Approximate values: calculated results with some random noise added.

With approximate r²SCAN+rVV10 with HSE06 band edges, the band offset CBM(film) − CBM(substrate) for Fm-3m GeTe(111) on Fm-3m Mg2Sn(111) is 0.67 eV.
For the interface between the Si0.5Ge0.5 film and the Ge(001) substrate (remark: the alloy is an ordered stand-in), we find the approximate HSE06 hybrid DFT band offset CBM(Si0.5Ge0.5) − CBM(Ge) to be -0.08 eV.
Entry for Ga_i migration in zinc-blende BAs (1+ charge state) (remark: r2SCAN's barrier changed by -0.38 eV from the smaller supercell to the larger, so it may not be converged in the cell's size; In r2SCAN a form with the displaced host atom further from the guest, or the host further rearranged, lies up to 0.8 eV below the lowest compact form; The lowest form's or the saddle's largest moves, in the smaller cell and then in HSE06, add up to over 0.8 Å, so HSE06's value is less sure): approximate r2SCAN meta-GGA migration energy (Em) for three-dimensional transport = 0.74 eV.
System: a Σ5(310) grain boundary in iridium with silicon segregated to interstitial site 1; functional: approximate r²SCAN (Ansatz, on a learned potential's structure, coarse mesh); grain boundary segregation energy per defect: about -1.47 eV.
For an Au(111) contact to monolayer BiOCl, the unrelaxed work of adhesion at the approximate r²SCAN+rVV10 level of theory is about 0.54 J/m^2.
We consider F as an interstitial at the interface of Al0.25Ga0.75As on GaAs(001) (1.56×10¹⁴ per cm²), for which the approximate r2SCAN meta-GGA impurity segregation energy (interface minus bulk GaAs) is -0.63 eV.
The trap level Et − Ev (1+/1-) that approximate HSE06 hybrid DFT assigns to the B–vacancy complex (BGa–VAs) in zinc-blende GaAs (F-43m) (remark: the host may rearrange around B_Ga–v_As(-1); B_Ga–v_As can rearrange into a lower defect) is about 1.2 eV.
For a bilayer with WTeSe on top of HfSe2, approximate r²SCAN+rVV10 with HSE06 band edges gives the band offset CBM(top layer) − CBM(bottom layer) as 0.49 eV.
The table lists the approximate r2SCAN meta-GGA impurity segregation energy (interface minus bulk Al0.25Ga0.75N) for Si in place of Al or Ga at the interface of Al0.25Ga0.75N on GaN(0001) (0.95×10¹⁴ per cm²) as -0.01 eV.
We report the approximate r²SCAN+rVV10 work of separation per unit area for P63mc InN(10-10) on P63mc ZnO(11-20) as about 0.91 J/m^2.
Approximate HSE06 hybrid DFT predicts the complex binding energy (neutral pair from neutral constituents, energy released on pairing) for the Bi–Cl complex (Bi_Si–Cl_i) in diamond cubic Si (Fd-3m) to be about 0.93 eV.
Approximate HSE06 hybrid DFT predicts the metastable trap depth Ec − Et (0/1-) for Sr on Zr's site next to interstitial H in monoclinic ZrO2 (P21/c) to be 4.4 eV.
The approximate HSE06 hybrid DFT value of the partitioning energy (bulk Si0.5Ge0.5 minus bulk Si) for substitutional Mg on Ge or Si sites at the Si0.5Ge0.5/Si(001) interface (incorporated dose: 1.69x10^14 at/cm2) (remark: the alloy is an ordered stand-in) is about -0.7 eV.
Method: approximate r²SCAN with HSE06 band edges; property: EF − Ev at the interface; structure: a Pd3Sn contact to AlAs(001) (remark: this method failed its lab check); value: 1.0 eV.
